* Al3Sc(111)/Zr-terminated SrZrO3(010) (orthorhombic perovskite type) interface: ML-r2SCAN+rVV10 (remark: this method failed a lab check) interfacial cleavage energy 1.24 J m⁻²
* Nb(110)/Al2SiO5(001) (andalusite type) interface: ML-r2SCAN+rVV10 (remark: this method failed a lab check) interfacial cleavage energy 1.52 J m⁻²
* Pt3Sn(111)/Ta-terminated TaN(10−12) (tungsten carbide structure) interface: ML-r2SCAN+rVV10 (remark: this method failed a lab check) interfacial cleavage energy 4.38 J m⁻²
* Pd(111)/Hf-terminated HfB2(0001) (aluminium diboride type) interface: ML-r2SCAN+rVV10 (remark: this method failed a lab check) interfacial cleavage energy 5.66 J m⁻²